crystal, space group, theory, predicted least direct gap with spin-orbit coupling [eV]
LiBiSe2, P-3m1, ML-HSE06, 0.9